Estimated by a model fitted to DFT

Within estimated r2SCAN, migration of interstitial N in HfO2 (P21/c) (monoclinic, charge -3) is found to have a migration barrier of 2.29 eV.
Within ML-HSE06, S in place of one O atom next to a Si_Zr substitution in monoclinic ZrO2 is found to have a pair binding energy (S_O(0) + Si_Zr(0) → S_O–Si_Zr(0)) of 1.62 eV.
F on O's site next to Fe on Al's site in α-Al2O3 was studied in surrogate HSE06, where its binding energy evaluated at the valence band's top equals -0.89 eV.
The 1NN complex of substitutional F on the Si site with Be substituting for C in 3C-SiC was studied in ML-HSE06, where its binding energy (positive if they attract) (Fermi level at the valence band's top) equals 2.9 eV.
Within ML-predicted HSE06, the K_Ga-Be_i pair in wurtzite GaN is found to have a pair binding energy (K_Ga(0) + Be_i(+2) → K_Ga–Be_i(+2)) of 1.07 eV.
Within surrogate r2SCAN, vacancy-assisted As on Se sites (with V_Se) in charge state +1 in ZnSe (zinc-blende) is found to have an activation energy for migration of 1.72 eV.
The first-neighbour pair formed by Mn at an interstitial site and interstitial Co in diamond cubic Si (Fd-3m) was studied in estimated HSE06, where its binding energy (positive if they attract) (between neutral defects) equals 0.75 eV.
As interstitial [+3] in cuprite Cu2O was studied in ML-predicted r2SCAN, where its migration barrier equals 0.82 eV.
A complex of N in place of one Ge atom and a Li interstitial in diamond-cubic Ge (Fd-3m) was studied in ML-HSE06, where its reaction energy gain for N_Ge(-1) + Li_i(+1) → N_Ge–Li_i(0) equals 0.98 eV.
Cadmium at a gallium site next to substitutional magnesium on the gallium sublattice in zinc-blende GaAs was studied in surrogate HSE06 (remark: shallow levels aren't counted), where its E(-1/-2) − E_VBM equals 0.29 eV.
An extra H atom between lattice sites next to Y substituting for B in h-BN was studied in ML-estimated HSE06, where its neutral binding energy equals 1.83 eV.
The Be_Ga-F_i pair in beta-Ga2O3 (C2/m) was studied in ML-predicted HSE06, where its binding energy for E_F pinned at mid-gap equals -0.08 eV.